Learned estimates of DFT results for real and hypothetical materials

Hg(NO3)2 (space group P42/nmc) / ML-r2SCAN+U / theoretical minimum κ_L: 0.560 W m⁻¹ K⁻¹
La3Rh2Al9 (space group Immm) / ML-DFT (r2SCAN) (remark: probably metallic, and in good metals electrons carry most of the heat) / theoretical minimum κ_L: 0.93 W m⁻¹ K⁻¹